Ba3LaH9 (Pmma, No. 51) by ML-DD-r2SCANH with spin-orbit coupling -> predicted energy band gap 3.2 eV
MnGeMo4O16 (P-1, No. 2) by ML-HSE06 hybrid DFT -> predicted energy band gap 3.0 eV
Ni8ZnBe15Ga8Te32 (P-4, No. 81) by ML-HSEsol -> predicted energy band gap 1.0 eV
PbSn3Se4 (Pm, No. 6) by ML-HSE06 hybrid DFT -> predicted energy band gap 1.0 eV